| Crystal | Method | Remark | Result |
|---|---|---|---|
| amorphous Zn0.8Hf0.2O1.2 on Si | ML-r²SCAN with hybrid band edges | a learned potential made the glass; this method failed a lab check | conduction-band offset ΔEc (Zn₀.₈Hf₀.₂O₁.₂ minus Si) -0.33 eV |
| amorphous ZrO2 on SiGe3 | ML-r²SCAN with hybrid band edges | a learned potential made the glass; this method failed a lab check | conduction-band offset ΔEc (ZrO₂ minus SiGe₃) 1.76 eV |
| a-CaO/Ge insulator-semiconductor interface | ML-r²SCAN with hybrid band edges | a learned potential made the glass; this method failed a lab check | conduction-band offset ΔEc (CaO minus Ge) 2.00 eV |
| a-Nd₀.₈Ga₀.₂O₁.₆/Si insulator-semiconductor interface | ML-r²SCAN with hybrid band edges | a learned potential made the glass; this method failed a lab check; 4f levels left out | conduction-band offset ΔEc (Nd₀.₈Ga₀.₂O₁.₆ minus Si) 1.61 eV |